Estimates, from a fitted model

Columns: ML-estimated enthalpy of formation from the elements [eV/atom]; ML-estimated bulk modulus [GPa]
Ru0.9Co0.1Si: -0.59, 218
NbC0.9163N0.0797: -0.73, 299
Te2WS7: -0.22, 21.1
Nd2Zr9Al: -0.15, 78
ZrSe2I12: -0.33, 9.8
SmO3Bi: -2.49, 84
NaHoCl4: -2.43, 22.7
Cs4CdBr6: -1.86, 12.2
ZnSnS3: -0.68, 38.3
SrRb2O2: -1.94, 40.0
HgWS4: -0.39, 26.3
RuPt6: 0.04, 275
orthorhombic Cl8OSb2 (Pbca, #61): -0.86, 9.7
SmMo2: 0.06, 133
tetragonal CuSb3 (I41/a, #88): 0.00, 52
Lu2TeO2: -3.15, 93
Si3Pd5: -0.65, 172
Ca5Zr2N6: -1.42, 105
Bi2Ir2S7: -0.39, 70
Gd3SnI2Br9: -1.74, 19.8
RbBrO2F2: -1.16, 15.0
Ca2C(NCl)2: -1.69, 48.5
GdPd2: -0.86, 122
AgPF6 (silver hexafluorophosphate): -2.41, 20.6